{"formula": "Sb(0001)–YPO₄(100) (zircon type) interface", "xc": "ML-r2SCAN+rVV10 with HSE06 band edges", "n-SBH [eV]": 3.70}
{"formula": "SrAl2CoSe4", "sg": "P-1", "xc": "ML-r2SCAN+rVV10", "effective mass of electrons [m₀]": 5.7}
{"formula": "orthorhombic YSc₂Ag₄Si₄", "sg": "Immm", "xc": "ML-r2SCAN", "estimated energy gap [eV]": 0.00}
{"formula": "BaCaAlSbO6", "sg": "F-43m", "xc": "ML-G0W0 with spin-orbit coupling", "estimated energy gap [eV]": 4.96}
{"formula": "TaPt₃–AlGaAs₂(001) interface", "xc": "ML-r2SCAN with HSE06 band edges", "remark": "this method failed a lab check", "n-SBH [eV]": 0.92}
{"formula": "film of Tl₃Co on amorphous SiO₂", "xc": "ML-r2SCAN", "remark": "a learned potential made the glass; this method failed a lab check", "effective workfunction Φ_eff [eV]": 3.73}
{"formula": "Sr₂In₂O₅(100) (Ima2) with a MoTe₂(001) (P2₁/m) overlayer", "xc": "ML-r2SCAN+rVV10 with HSE06 band edges", "remark": "this method failed a lab check", "n-SBH [eV]": 1.19}
{"formula": "trigonal Na₆BeO₄", "sg": "P3", "xc": "ML-r2SCAN", "bulk modulus B0 [GPa]": 60}
{"formula": "amorphous HoO₀.₆N₀.₆/SiGe", "xc": "ML-r2SCAN with hybrid band edges", "remark": "a learned potential made the glass; this method failed a lab check; 4f levels left out", "conduction band discontinuity (barrier for electrons) [eV]": 0.97}
{"formula": "tetragonal Nb₃TlBi", "sg": "P4/nmm", "xc": "ML-r2SCAN", "estimated energy gap [eV]": 0.00}
{"formula": "triclinic SrB₂C₂", "sg": "P1̄", "xc": "ML-r2SCAN", "estimated energy gap [eV]": 0.46}
{"formula": "monoclinic Be₂Si₂Bi₃P", "sg": "C2", "xc": "ML-HSE06", "estimated energy gap [eV]": 0.66}
{"formula": "hexagonal SmAu₆Ge₄", "sg": "P6̄m2", "case": "(202̄1) surface", "xc": "ML-r2SCAN", "H₂O adsorption energy (r2SCAN) [eV]": -0.87}
{"formula": "ZrN–In₂AsP(110) interface", "xc": "ML-r2SCAN", "interfacial energy [J/m2]": 1.41}
{"formula": "trigonal LaNiCl", "sg": "P3̄m1", "xc": "ML-r2SCAN+rVV10, from the Fermi surface", "directionally averaged Drude plasma energy [eV]": 1.01}
{"formula": "triclinic Cs₂Cu₂ZrO₄", "sg": "P1", "xc": "ML-r2SCAN+rVV10", "isotropic average of the lattice thermal conductivity tensor at 300 K without isotopic disorder (phonon Boltzmann equation, r2SCAN meta-GGA) [W m-1 K-1]": 0.84}